Estimates only: a machine-learned model predicted what each named method would give, and no value below is a calculation or measurement. Some random noise has been added.

Estimated binding energy for a single Nb interstitial in the first coordination shell of one Sc atom in an interstitial position in In0.5Ga0.5As, with In and Ga in alternate (001) planes (the real alloy is mostly random) (remark: all defects neutral) (estimated HSE06): about 1.0 eV.
We report the estimated HSE06 binding energy (energy released when two neutral defects form a neutral pair) for H at an interstitial site and the Ni_i defect in adjacent positions in the Ge (Fd-3m) lattice as 1.1 eV.
The entry for Sb occupying one Si site at the interface of Si(001) with an overlayer of Sc3Si5 (AlB2 type with ordered vacancies) (remark: an idealized interface) records the estimated r2SCAN bulk-to-interface segregation energy as -1.20 eV.
The estimated HSE06 functional places the defect-defect binding energy for C at an interstitial site with a single Sc atom replacing Si as its nearest neighbour in SiGe (F-43m) (remark: all defects neutral) at 1.13 eV.
In estimated r2SCAN+rVV10, the separation energy per unit area (after relaxation, impurity kept on the side that minimizes the energy) associated with AgMg(110) deposited over 1.2e15 atoms/cm² of B on CuAl2-type W2B(101) (remark: this method has passed no lab check, and failed one on pairs that react) is 2.3 J/m2.
Going by estimated HSE06, the pair binding energy (energy of the isolated neutral defects minus that of the neutral pair) for one O atom in an interstitial position in the first coordination shell of the P_O substitutional defect in SnO2 should be about 2.7 eV.
For the Cu interstitial at the interface between La5Si3 (relaxed from COD 1531377) and Ge(001) (remark: an idealized interface), the segregation energy expected from estimated r2SCAN is -1.9 eV.
